# Neural-network predictions for materials that may not exist

Q: What does ML-r2SCAN+U give for Fe4Co3CuP6O23 (P1)?
A: The total magnetic moment per atom is 0.06 μB/atom.

Task: estimate the ML-DFT (r2SCAN) result for NbRu2Pd4 (P21/m).
Answer: Debye characteristic temperature 359 K

Q: What does ML-r2SCAN+rVV10 give for SnSb2W6Se17 (Cm)?
A: The C12 is 27 GPa.

Q: What does ML-r2SCAN+rVV10 give for SrLaAgS3 (Pnma)?
A: The v_l is 4.4 km/s.

Task: estimate the ML-hybrid DFT (HSE06) result for the (010) surface of Sr2AgTaO6 (P-1) (from the bulk band edges).
Answer: E_vac − E_CBM 4.8 eV

Task: estimate the ML-DFT (r2SCAN) result for Cr2MnW (P4/mmm).
Answer: current spin polarization 10 %

Q: What does ML-DFT (r2SCAN) give for Ba2Mn7Ga (P-4m2)?
A: The bandwidth of hyperbolic dispersion is 0.00 eV.

Task: estimate the ML-DFT (r2SCAN) result for ThMn6As2Ru4 (P4mm).
Answer: lateral contraction ratio ν 0.28

Task: estimate the ML-DFT (r2SCAN) result for NiCaCr2O8 (P-3m1).
Answer: m_h* (DOS) 3.7 m_0

Q: What does ML-hybrid DFT (HSE06) give for a Rh vacancy in LuRhS (P213) (remark: further charges may be stable)?
A: The E_c − ε(0/-) is 0.7 eV.

Task: estimate the ML-r2SCAN with HSE06 band edges result for a Pt3Pb/ZnSe(110) Schottky contact (remark: this method failed a lab check).
Answer: Schottky barrier height for holes 1.2 eV

Task: estimate the ML-DFT (r2SCAN) result for Hf3NbRh2 (P4/mmm).
Answer: mass per unit volume 13 g/cc

Task: estimate the ML-hybrid DFT (HSE06) result for Hg3ZnS4 (Pmn21).
Answer: predicted minimum direct band gap with spin-orbit coupling 0.9 eV

Q: What does ML-DFT (r2SCAN) give for LaPtAl3 (Pnma)?
A: The average imaginary part of the interband relative permittivity (800–2500 nm) is 33.

Q: What does ML-DFT (r2SCAN) give for Cs3SiCl7 (P4/mbm)?
A: The electronic polarizability is 31 Å³ per formula unit.

Task: estimate the ML-r2SCAN+U result for MnPdPbO4 (Imma).
Answer: mass per unit volume 7.7 g/cc

Q: What does ML-DFT (r2SCAN) give for Si3MoN3 (P-62m)?
A: The DOS(E_F) is 0.12 per eV per atom.

Task: estimate the ML-DFT (r2SCAN) result for AuSc4TeBi2 (P2/m).
Answer: lowest plasma frequency ω_p 2.3 eV

Task: estimate the ML-DFT (r2SCAN) result for Ac4FeAl3O12 (Im-3m).
Answer: heat capacity per unit mass at constant volume and 298 K 0.32 J/(g K)

Q: What does ML-r2SCAN+rVV10 give for Rb2HfTe3 (C2/m)?
A: The ΔE to next CB is 0.1 eV.

Q: What does ML-DFT (r2SCAN) give for Nb3Ni5Sb5 (C2)?
A: The C12 is 80 GPa.

Task: estimate the ML-DFT (r2SCAN) result for Hf5Sn2As2 (Cmce).
Answer: ε″ (interband, 1.25 eV) 28

Q: What does ML-DFT (r2SCAN) give for NbPt2 (Cmcm)?
A: The C_abs/V of a small sphere in water (400–700 nm) is 7.0 μm²/μm³.

Task: estimate the ML-r2SCAN+rVV10 shifted to the HSE06 gap result for Pr2Tm3Bi3S12 (C2/c).
Answer: zero-frequency electronic refractive index 2.8